(01-18)-oriented Fe3Pt2 surface [R-3m, No. 166]; ML-RPBE; E_ads of CH3 (RPBE) 0.63 eV
monolayer α-In2Se3 (octahedral In down) contacted by Fe(110); ML-r²SCAN+rVV10 with HSE06 band edges (remark: this method failed a lab check); E_c − E_F at the interface 0.01 eV
monolayer HfSe2 on NiTe2; ML-r²SCAN+rVV10; unrelaxed separation energy per unit area 0.28 J m-2
C6H2O2F4 [R3, No. 146]; ML-r²SCAN+rVV10; m_e* 4.0 m_e
Sr5Dy2In6O17 [P1, No. 1], (Sr_In + In_Sr) defect complex, charge: 0; ML-r²SCAN; total energy change on exchanging the positions of two nearby atoms 1.35 eV
Zn3Ni3Ge4F2 [P6/mmm, No. 191]; ML-r²SCAN; predicted energy gap 0.00 eV
(100)-oriented Mn3Nb5V6InFe3 surface [Pmmm, No. 47]; ML-r²SCAN; surface energy 2.29 J m-2
KLi4NbO5 [P-1], F on O's site; ML-r²SCAN with HSE06 band edges (remark: further charges may be stable); (+1/0) thermodynamic transition level above the valence band edge 4.32 eV
crystalline Hf3VN4 on amorphous HfO2 with 7 O/nm² between them; ML-r²SCAN (remark: a learned potential made the glass; this method failed a lab check); effective workfunction Φ_eff 4.48 eV
CoAl(110)/La-terminated X1 oxyorthosilicate-type La2SiO5(010) interface; ML-r²SCAN+rVV10 (remark: this method failed a lab check); work of interfacial separation per unit area 1.03 J m-2
Ge0.0625Si0.9375/Ge0.4375Si0.5625, coherently strained to (001)-oriented Si0.5625Ge0.4375; ML-HSE06 + SOC (remark: this method failed a lab check); conduction band lineup (Si0.5625Ge0.4375 measured from Si0.9375Ge0.0625) 0.34 eV
amorphous Sb14Ga26S55Si5; ML-r²SCAN+D3 (remark: a learned potential made the glass); predicted band gap excluding tail states 2.04 eV
GdBe2TeI5 [P-42_1m, No. 113]; ML-r²SCAN+rVV10; formation energy from the elements -0.95 eV atom⁻¹
β-Al0.25In0.5Ga1.25O3/β-Ga1.75Al0.25O3, coherently strained to (001)-oriented β-AlGaO3; an ML model of a dielectric-dependent hybrid + SOC (remark: this method failed a lab check); valence band lineup (β-Al0.25In0.5Ga1.25O3 measured from β-Al0.25Ga1.75O3) 0.28 eV
crystalline Ta3TiC4 on amorphous HfO2 with 7 O/nm² between them; ML-r²SCAN (remark: a learned potential made the glass; this method failed a lab check); effective workfunction Φ_eff 3.96 eV
Mn2Fe7Co2B8 [C222, No. 21]; ML-r²SCAN; bulk modulus K 235 GPa
GaF3(10-14) [R-3c]/MoS2(0001) [P6_3/mmc] heterostructure; ML-r²SCAN+rVV10 with HSE06 band edges; valence band lineup (GaF3 measured from MoS2) -6.48 eV
amorphous tin gallium indium zinc oxide (Ga/(Sn+Ga+In+Zn) = 0.3, In/(Sn+Ga+In+Zn) = 0.15, Zn/(Sn+Ga+In+Zn) = 0.09); ML-r²SCAN+rVV10 (remark: a learned potential made the glass); energy of formation ΔE_f -1.81 eV atom⁻¹
amorphous SiAlON (31 at.% Si, 8.2 at.% Al, 33.4 at.% O and 27.3 at.% N); ML-r²SCAN+rVV10 (remark: a learned potential made the glass); dens. 2.80 g cm⁻³
amorphous Ge–Sb–Te (33 at.% Ge, 7 at.% Sb and 60 at.% Te); ML-r²SCAN+rVV10 (remark: a learned potential made the glass); E 24.0 GPa
MgAl3ON3 [P1, No. 1], Pd_Al; an ML model of the study of a defect (r²SCAN, against HSE06's band edges) (remark: further charges may be stable); defect formation energy at mid-gap under the most favorable growth conditions 6.11 eV
(001)-oriented K2Pd3Se4 surface [Fddd, No. 70]; ML-r²SCAN; r²SCAN adsorption energy of S 0.56 eV
Mn2Ge2In [C2/m, No. 12]; ML-r²SCAN; Drude plasma energy ħΩ_p 2.56 eV
(101)-oriented Ag8SnSb3S12 surface [Immm, No. 71]; ML-r²SCAN; surface energy 0.32 J m-2